Crystal	Symmetry	Case	Method	Surface energy [J/m2]
LiRu3	No. 194	(0001) surface plane	ML-DFT-r2SCAN	1.29